Estimates for ideal, clean interfaces

We ran surrogate r2SCAN+rVV10 on the tetragonal TiAlN2 (001) [rock salt (100)]/zinc-blende ZnTe (110) interface (remark: this method failed a lab check: work of separation) and found that its ideal work of separation is 0.9 J/m².
When the hexagonal Sr (10-10)/orthorhombic Cu3Ge (100) interface is calculated with surrogate r2SCAN+rVV10, the ideal work of separation is 1.8 J/m².
We ran surrogate r2SCAN+rVV10 on Ti(0001) on N-ended Ti3AlN(111) (antiperovskite structure) (remark: this method has passed no lab check, and failed one on pairs that react) and found that its ideal work of separation is 4.5 J/m².
We ran surrogate r2SCAN+rVV10 on the cubic C (111)/tetragonal HgCdTe2 (100) [zincblende (110)] interface and found that its ideal work of separation is 1.4 J/m².
When the cubic CoAl (110)/CrB-type TaB (010) interface is calculated with surrogate r2SCAN+rVV10, the ideal work of separation is 4.8 J/m².
When the sodalite-type Ca4Al6O13 (100)/rhombohedral Ca2PI (10-14) interface is calculated with surrogate r2SCAN+rVV10, the ideal work of separation is 1.2 J/m².
We ran surrogate r2SCAN+rVV10 on the tetragonal PrOI (001)/orthorhombic AlGaN2 (010) [wurtzite (10-10)] interface and found that its ideal work of separation is 0.3 J/m².
We ran surrogate r2SCAN+rVV10 on the tetragonal CuAu (110)/rutile RuO2 (101) interface and found that its ideal work of separation is 1.6 J/m².
We ran surrogate r2SCAN+rVV10 on the tetragonal Ti3Ge (101)/cubic BaNbO3 (111) interface and found that its ideal work of separation is 2.7 J/m².
We ran surrogate r2SCAN+rVV10 on the β-K2SO4 (100)/orthorhombic AlGaN2 (100) [wurtzite (11-20)] interface and found that its ideal work of separation is 0.7 J/m².
When the orthorhombic RuB2 (001)/tetragonal TiH2 (101) interface is calculated with surrogate r2SCAN+rVV10, the ideal work of separation is 3 J/m².
When the hexagonal HfB2 (10-11)/tetragonal ZrO2 (100) interface is calculated with surrogate r2SCAN+rVV10 (remark: this method failed a lab check: work of separation), the ideal work of separation is 2 J/m².
When R-3m RbErO2(0001) on Fddd Ag2SO4(001) is calculated with surrogate r2SCAN+rVV10, the ideal work of separation is 0.5 J/m².
When TaN (001) (rock salt structure) with an Ag (001) overlayer is calculated with surrogate r2SCAN+rVV10 (remark: this method has passed no lab check, and failed one on pairs that react), the ideal work of separation is 1.7 J/m².
When the cubic CoAl (110)/tetragonal Ti5Se4 (100) interface is calculated with surrogate r2SCAN+rVV10, the ideal work of separation is 1.4 J/m².
We ran surrogate r2SCAN+rVV10 on the hexagonal Ti (0001)/cubic LaPt2 (110) interface and found that its ideal work of separation is 4 J/m².
We ran surrogate r2SCAN+rVV10 on the AlB2-type ThNi2 (10-10)/tetragonal VNi3 (101) interface and found that its ideal work of separation is 5.2 J/m².
When P-3m1 HfS2(0001) on Fm-3m Na2Se(111) is calculated with surrogate r2SCAN+rVV10, the ideal work of separation is 0.3 J/m².
When P-3m1 Zr5Te6(10-10) on P63/mmc Be(0001) is calculated with surrogate r2SCAN+rVV10, the ideal work of separation is 1.3 J/m².
When the tetragonal Ta2Ni (101)/η′-Cu6Sn5 (100) interface is calculated with surrogate r2SCAN+rVV10, the ideal work of separation is 3.5 J/m².
We ran surrogate r2SCAN+rVV10 on the cubic Fe4N (100)/tetragonal FePt (100) interface and found that its ideal work of separation is 5.3 J/m².
When P63/mcm Sc5Ge3(10-11) on Pnma SnSe(100) is calculated with surrogate r2SCAN+rVV10 (remark: this method failed a lab check: work of separation), the ideal work of separation is 1.4 J/m².
We ran surrogate r2SCAN+rVV10 on the C40 NbGe2 (10-11)/hexagonal Nb3Te4 (10-10) interface and found that its ideal work of separation is 1.4 J/m².
We ran surrogate r2SCAN+rVV10 on the bcc Ta (110)/rock-salt ThP (100) interface and found that its ideal work of separation is 2.7 J/m².